A fitted model's guesses for possibly hypothetical materials (not first-principles results)

ML-r2SCAN meta-GGA predicts that TaFePt6Rh2 (space group P4/mmm, tetragonal) has a Drude plasma frequency of 4.1 eV.
ML-r²SCAN+rVV10 with HSE06 band edges gives the PrMg(100)/triclinic HfZrO4(001) [baddeleyite (001)] interface (remark: this method failed a lab check; 4f levels left out) a Schottky barrier to the conduction band of 0.8 eV.
ML-DFT (PBEsol) gives the (116) face of B11Ge6 (space group P-4m2, tetragonal) a specific surface energy of 1.9 J/m^2.
ML-r²SCAN+U gives Mg4Mn13ZnO18 (space group R3m) a G-modulus of 60 GPa.
ML-r²SCAN+rVV10 with HSE06 band edges predicts that P4/nmm ZrSiSe(001) on P63/mmc SrCuAs(11-20) (remark: this method failed a lab check) has a Schottky barrier to the conduction band of 0.6 eV.
ML-r²SCAN+rVV10 with HSE06 band edges predicts that single-layer phosphorene in contact with Co(10-10) (remark: this method failed a lab check) has a Schottky barrier to the conduction band of 0.6 eV.
ML-r²SCAN+rVV10 predicts that the (101) surface of ScIn (space group P4/mmm) has a work function Φ of 4.0 eV.
ML-HSE06 hybrid DFT gives oxygen on the antimony site in Y3Cu3Sb4 (space group I-43d, cubic) (remark: further charges may be stable) a (0/−) defect level above the top of the valence band of 0.5 eV.
ML-r²SCAN with HSE06 band edges gives a film of Ti3Au on InAs(001) (remark: this method failed a lab check) a Schottky barrier to the conduction band of -0.4 eV.
ML-r²SCANh gives Fe2Se3 (space group Imm2, orthorhombic) an electronic contribution to the dielectric constant of 9.
ML-r2SCAN meta-GGA gives TiHBiOF4 (space group C2/c) a G-modulus of 26 GPa.
ML-r2SCAN meta-GGA gives Pd5CuHg3 (space group P63/mcm) an electrical resistivity at 300 K of 8 μΩ cm.